crystalline WZr on amorphous ZrO2 by ML-r2SCAN (remark: a learned potential made the glass) -> unrelaxed work of separation 4.07 J/m²
film of Pt3Ni on a-HfO2 by ML-r2SCAN (remark: a learned potential made the glass) -> unrelaxed work of separation 1.74 J/m²
Hf3La on amorphous ZrO2 by ML-r2SCAN (remark: a learned potential made the glass) -> unrelaxed work of separation 3.66 J/m²
film of crystalline Ta3Ti on a-HfO2, with 2 O/nm² at the interface by ML-r2SCAN (remark: a learned potential made the glass) -> unrelaxed work of separation 3.42 J/m²
film of Y3Mo on a-Al2O3 by ML-r2SCAN (remark: a learned potential made the glass) -> unrelaxed work of separation 3.57 J/m²
film of crystalline MoTiC2 on a-ZrO2 by ML-r2SCAN (remark: a learned potential made the glass) -> unrelaxed work of separation 1.48 J/m²
Cu3Ag on amorphous Al2O3 by ML-r2SCAN (remark: a learned potential made the glass) -> unrelaxed work of separation 0.82 J/m²
film of Ta3Hf on a-HfSiO4 by ML-r2SCAN (remark: a learned potential made the glass) -> unrelaxed work of separation 2.53 J/m²
film of crystalline Ti3Mo on a-ZrO2, with 2 O/nm² at the interface by ML-r2SCAN (remark: a learned potential made the glass) -> unrelaxed work of separation 4.32 J/m²
film of Mg3Ti on a-Al2O3, with 4.5 O/nm² at the interface by ML-r2SCAN (remark: a learned potential made the glass) -> unrelaxed work of separation 2.46 J/m²
film of CrHf on a-ZrO2 by ML-r2SCAN (remark: a learned potential made the glass) -> unrelaxed work of separation 4.09 J/m²
film of WHf on a-SiO2 by ML-r2SCAN (remark: a learned potential made the glass) -> unrelaxed work of separation 2.98 J/m²
film of BiP on a-Al2O3 by ML-r2SCAN (remark: a learned potential made the glass) -> unrelaxed work of separation 0.42 J/m²
film of crystalline MoRe on a-Al2O3 by ML-r2SCAN (remark: a learned potential made the glass) -> unrelaxed work of separation 2.35 J/m²
film of Re3Pt on a-HfO2 by ML-r2SCAN (remark: a learned potential made the glass) -> unrelaxed work of separation 2.26 J/m²
BaW on amorphous HfO2 by ML-r2SCAN (remark: a learned potential made the glass) -> unrelaxed work of separation 2.27 J/m²
film of ReLa on a-SiO2 by ML-r2SCAN (remark: a learned potential made the glass) -> unrelaxed work of separation 2.20 J/m²
largely disordered Sr3Nb on amorphous Al2O3 with 7 O/nm² between them by ML-r2SCAN (remark: a learned potential made the glass) -> unrelaxed work of separation 2.47 J/m²
film of crystalline Hf3InC4 on a-HfO2 by ML-r2SCAN (remark: a learned potential made the glass) -> unrelaxed work of separation 2.54 J/m²
film of largely disordered Hf3Ba on a-SiO2 by ML-r2SCAN (remark: a learned potential made the glass) -> unrelaxed work of separation 3.36 J/m²
film of Ti3Sr on a-Al2O3 by ML-r2SCAN (remark: a learned potential made the glass) -> unrelaxed work of separation 2.57 J/m²
film of crystalline NbZrC2 on a-Al2O3, with 2 O/nm² at the interface by ML-r2SCAN (remark: a learned potential made the glass) -> unrelaxed work of separation 2.76 J/m²
film of Cu3Os on a-Al2O3 by ML-r2SCAN (remark: a learned potential made the glass) -> unrelaxed work of separation 1.21 J/m²
film of Sr3Ca on a-HfSiO4 by ML-r2SCAN (remark: a learned potential made the glass) -> unrelaxed work of separation 2.69 J/m²